Surrogate-model predictions

| compound | functional | remark | work of separation [J m-2] |
|---|---|---|---|
| Ti₂O₃(011̄2)/VTc(110) | estimated r2SCAN+rVV10 | - | 3.08 |
| Ru₇B₃(0001)/AgScSe₂(101̄0) | estimated r2SCAN+rVV10 | this method failed a lab check: work of separation | 2.53 |
| R32 Ni3Se2(01-12) on Pnma CaSnO3(010) | estimated r2SCAN+rVV10 | this method failed a lab check: work of separation | 0.44 |
| Mo₃Ge(100)/K₃OI(100) | estimated r2SCAN+rVV10 | this method failed a lab check: work of separation | 1.59 |
| FePd(101)/Ta₂AlC(0001) | estimated r2SCAN+rVV10 | - | 4.87 |
| Ta₅Ge₃(110)/ThRh₃(111) | estimated r2SCAN+rVV10 | - | 4.38 |
| Cr₅B₃(112)/RuAl(111) | estimated r2SCAN+rVV10 | - | 5.38 |
| Im-3m K(111) on Fd-3m LaRu2(100) | estimated r2SCAN+rVV10 | - | 1.01 |